Q: What does ML-r2SCAN and r2SCAN+rVV10 give for monoclinic Rb3S4I2 in C2/c?
A: The εs is 6.11.

Q: What does ML-r2SCAN with HSE06 band edges give for a chlorine-for-oxygen substitution (Cl_O) in tetragonal gallium(III) phosphate in I4_1/a (remark: further charges may be stable)?
A: The trap level Et − Ev (0/+) is 4.55 eV.

Task: estimate the ML model of a dielectric-dependent hybrid + spin-orbit coupling result for PbSnO3/Ba0.5Pb0.5ZrO3 on PbHfO3(001) (remark: this method failed a lab check).
Answer: conduction band lineup (second layer measured from the first layer) 1.37 eV

Task: estimate the ML-r2SCAN+rVV10 result for a neutral vacancy on the scandium sublattice (V_Sc) in monoclinic Ba2Sc2Se5 in C2/c (Sc-rich).
Answer: defect formation energy 6.83 eV